Machine-learning estimates, not calculations

zinc-blende GaAs, single W atom replacing Ga next to the Ge-on-Ga substitution by ML-HSE06 → association energy for Ge_Ga(+1) + W_Ga(-1) → Ge_Ga–W_Ga(0) 0.3 eV
monoclinic HfO2 in P21/c, nearest-neighbor pair of substitutional tungsten on the hafnium sublattice and phosphorus on the hafnium site by estimated HSE06 → binding energy of the neutral pair 0.4 eV
bixbyite In2O3, Cu atom at an interstitial site beside B on the In site by estimated HSE06 → binding energy when E_F lies at the conduction band's bottom 0.98 eV
w-AlN, oxygen interstitial beside a hafnium atom occupying an aluminum site by ML-estimated HSE06 → stabilization energy of the pair in Hf_Al(+1) + O_i(-2) → Hf_Al–O_i(-1) 1.99 eV